Estimated by a model fitted to DFT

{"compound": "CdBr2(0001) [4H polytype]/TlCl(110) interface", "method": "estimated r2SCAN+rVV10", "work of separation [J/m²]": 0.25}
{"compound": "Hf(0001)/TiAl(110) interface", "method": "estimated r2SCAN+rVV10", "work of separation [J/m²]": 3.8}
{"compound": "Rb2Se3(010)/CsPbCl3(100) interface", "method": "estimated r2SCAN+rVV10", "work of separation [J/m²]": 0.54}
{"compound": "Pt(110)/Bi(0001) interface", "method": "estimated r2SCAN+rVV10", "work of separation [J/m²]": 2.48}